Output of a DFT surrogate for materials that may not exist (not first-principles results).

Within ML-r2SCAN meta-GGA, Na3GaAs2 (No. 72) is found to have a crystal binding energy relative to isolated atoms of 2.5 eV atom⁻¹. Within ML-r2SCAN meta-GGA, Mo3Pd25In4 (No. 99) is found to have a crystal binding energy relative to isolated atoms of 4.3 eV atom⁻¹.